Estimated by a model fitted to DFT

Within surrogate hybrid DFT (HSE06), B on Ga's site next to Cl on As's site in zinc-blende GaAs (F-43m) is found to have a binding energy (positive if they attract) (B_Ga(0) + Cl_As(0) → B_Ga–Cl_As(0)) of 0.32 eV.

Substitutional titanium on the zirconium site neighboring substitutional barium on the zirconium site in monoclinic zirconia was studied in ML-estimated hybrid DFT (HSE06), where its binding energy (positive if they attract) (Fermi level at mid-gap) equals 0.68 eV.

Interstitial sodium neighboring substitutional iron on the silicon site in β-silicon nitride was studied in ML-hybrid DFT (HSE06), where its binding energy (positive if they attract) (Fe_Si(-2) + Na_i(+1) → Fe_Si–Na_i(-1)) equals 1.91 eV.

Within ML-estimated hybrid DFT (HSE06), substitutional carbon on the oxygen site neighboring substitutional silver on the hafnium site in monoclinic hafnium oxide (P2_1/c) is found to have a binding energy (positive if they attract) (Fermi level at mid-gap) of 4.13 eV.

Li on Zn's site next to interstitial Fe in wurtzite ZnO (P63mc) was studied in ML-estimated hybrid DFT (HSE06), where its binding energy (positive if they attract) (Fermi level at mid-gap) equals 1.81 eV.

Within ML-hybrid DFT (HSE06), substitutional tantalum on the lanthanum site neighboring substitutional sulfur on the oxygen site in A-type lanthanum oxide is found to have a binding energy (positive if they attract) (S_O(0) + Ta_La(0) → S_O–Ta_La(0)) of 0.93 eV.

Within ML-estimated hybrid DFT (HSE06), Sb on Si's site next to a vacancy of Si in alpha-quartz SiO2 (P3221) is found to have a binding energy (positive if they attract) (between neutral defects) of 3.87 eV.

Substitutional lanthanum on the aluminum site neighboring substitutional indium on the aluminum site in α-alumina was studied in ML-predicted hybrid DFT (HSE06), where its binding energy (positive if they attract) (In_Al(-2) + La_Al(0) → In_Al–La_Al(-2)) equals 0.55 eV.

Be on Ti's site next to Mg on Sr's site in tetragonal SrTiO3 (I4/mcm) was studied in ML-hybrid DFT (HSE06), where its binding energy (positive if they attract) (Fermi level at the host's own trapped hole's level) equals 0.37 eV.

Within estimated hybrid DFT (HSE06), substitutional chlorine on the arsenic site neighboring substitutional carbon on the indium site in CuAu-type InGaAs2 (alloy with ordered site occupancy) is found to have a binding energy (positive if they attract) (between neutral defects) of 0.97 eV.

Interstitial manganese neighboring substitutional antimony in silicon-I was studied in surrogate hybrid DFT (HSE06), where its binding energy (positive if they attract) (Sb_Si(+1) + Mn_i(0) + e⁻ → Sb_Si–Mn_i(0)) equals 0.2 eV.

Sc on Mg's site next to Sn on Mg's site in MgO (Fm-3m) was studied in ML-predicted hybrid DFT (HSE06), where its binding energy (positive if they attract) (between neutral defects) equals 0.58 eV.

Sr on Hf's site next to Ti on Zr's site in HfZrO4 (Pc) (an ordered alloy) was studied in ML-hybrid DFT (HSE06), where its binding energy (positive if they attract) (Sr_Hf(0) + Ti_Zr(0) → Sr_Hf–Ti_Zr(0)) equals 0.61 eV.

Within ML-hybrid DFT (HSE06), substitutional yttrium on the tungsten site neighboring substitutional tantalum on the tungsten site in tungstenite (tungsten disulfide) (P6_3/mmc) is found to have a binding energy (positive if they attract) (between neutral defects) of 0.34 eV.

Substitutional lutetium on the silicon site neighboring substitutional chlorine on the carbon site in zinc-blende silicon carbide was studied in ML-estimated hybrid DFT (HSE06), where its binding energy (positive if they attract) (Cl_C(+2) + Lu_Si(-1) → Cl_C–Lu_Si(+1)) equals 1.81 eV.

Within ML-estimated hybrid DFT (HSE06), Ga on Al's site next to Nb on Al's site in wurtzite AlN (P63mc) is found to have a binding energy (positive if they attract) (Ga_Al(0) + Nb_Al(+1) → Ga_Al–Nb_Al(+1)) of 0.03 eV.